Surrogate-model predictions

compound & symmetry & system & method & result \\
\hline
wurtzite ZnO & - & complex of F substituting for O and the Ti-on-Zn substitution at nearest-neighbour separation & estimated HSE06 & binding energy (positive if they attract) (between neutral defects) -0.71 eV \\
diamond (C) & - & nearest-neighbour pair of the Bi-on-C substitution and Au substituting for C & ML-predicted HSE06 & charge-conserving binding energy for Au_C(0) + Bi_C(+1) → Au_C–Bi_C(+1) 3.03 eV \\
crystalline InGaZnO4, with Ga and Zn ordered in rows & - & substitutional Al on the Ga site paired with the Ag-on-Ga substitution at nearest-neighbour distance & ML-predicted HSE06 & defect-pair binding energy for Ag_Ga(0) + Al_Ga(0) → Ag_Ga–Al_Ga(0) 0.13 eV \\
wurtzite AlN & P63mc & nearest-neighbor pair of Mg at an Al site and Ag at an Al site & estimated HSE06 & binding energy in the neutral charge state 0.43 eV \\
β-Ga2O3 & - & interstitial Ga next to interstitial K & estimated HSE06 & binding energy at E_F = the conduction band's bottom -0.17 eV \\
alpha-quartz SiO2 & - & 1NN complex of a single N interstitial with substitutional S on the O site & ML-predicted HSE06 & binding energy (Fermi level at the conduction band's bottom) 0.39 eV \\
rhombohedral LaAlO3 & - & N_O substitutional defect with a single Be atom replacing Al as its nearest neighbour & ML-estimated HSE06 & energy released by the reaction Be_Al(-1) + N_O(-1) → Be_Al–N_O(-2) -0.26 eV \\
monoclinic ZrO2 & P21/c & Si_O-H_i pair & ML-estimated HSE06 & complex binding energy, Si_O(-2) + H_i(-1) → Si_O–H_i(-3) 0.03 eV \\
bulk 2H-WSe2 & - & complex of substitutional barium on the tungsten sublattice and carbon in place of one selenium atom & surrogate HSE06 & pair binding energy (Ba_W(-1) + C_Se(-1) → Ba_W–C_Se(-2)) 0.83 eV \\
ferroelectric orthorhombic HfO2 & - & nearest-neighbour pair of the Fe_i defect and a single Mn interstitial & surrogate HSE06 & charge-conserving binding energy for Fe_i(+3) + Mn_i(+3) → Fe_i–Mn_i(+6) -1.3 eV \\
α-quartz GeO2 & - & La on the Ge site beside Cu substituting for Ge & ML-predicted HSE06 & binding energy evaluated at the conduction band's bottom -1.3 eV \\
zinc-blende GaP & - & C substituting for P in the first coordination shell of Zr substituting for Ga & estimated HSE06 & pair binding energy (C_P(-1) + Zr_Ga(+1) → C_P–Zr_Ga(0)) 0.6 eV \\
germanium & - & nearest-neighbor pair of a Na_i interstitial and antimony substituting for germanium & estimated HSE06 & binding energy at E_F = the valence band's top -0.29 eV \\
wurtzite GaN & P63mc & Li on Ga's site next to Ta on Ga's site & ML-estimated HSE06 & binding energy (positive if they attract) (Li_Ga(-1) + Ta_Ga(+2) → Li_Ga–Ta_Ga(+1)) 1.4 eV \\
bixbyite In2O3 & - & P substituting for O paired with the Na interstitial at nearest-neighbour distance & estimated HSE06 & pair binding energy at total charge +6 -1.46 eV \\
HfSiO4 & I41/amd & complex of a B_Si substitution and a Cd_Si substitution & ML-HSE06 & binding energy (positive if they attract) (Fermi level at the conduction band's bottom) -0.4 eV \\
zircon, ZrSiO4 & - & 1NN complex of a vacancy left by a missing Zr atom with substitutional Ga on the Zr site & ML-predicted HSE06 & binding energy (positive if they attract) (Fermi level at mid-gap) -0.93 eV \\
C-type Y2O3 & - & complex of a B_Y substitution and a Ga_O substitution & ML-predicted HSE06 & binding energy (positive if they attract) (B_Y(0) + Ga_O(+5) → B_Y–Ga_O(+5)) 2.71 eV \\
alpha-Al2O3 & R-3c & nearest-neighbour pair of substitutional Zr on the Al site and an interstitial Cu atom & ML-predicted HSE06 & binding energy for Zr_Al(0) + Cu_i(-1) → Zr_Al–Cu_i(-1) 1.66 eV \\
diamond cubic Si & - & nearest-neighbor pair of a Fe atom at an interstitial site and Sn in place of one Si atom & estimated HSE06 & binding energy for E_F pinned at the valence band's top 0.04 eV \\
β-Si3N4 & - & B on Si's site next to Zn on Si's site & estimated HSE06 & binding energy for E_F pinned at the valence band's top 0.73 eV \\
sinoite (Si2N2O) & - & B on Si's site next to Be on Si's site & surrogate HSE06 & equilibrium binding energy at the valence band's top 1.11 eV \\
zinc-blende SiC & - & complex of substitutional Be on the Si sublattice and a La atom occupying a Si site & surrogate HSE06 & binding energy with the Fermi level at mid-gap 1.09 eV \\
rock-salt MgO & - & nearest-neighbor pair of Na replacing a Mg atom and substitutional Fe on the Mg sublattice & ML-HSE06 & pair binding energy for a Fermi level at the valence band's top 0.68 eV \\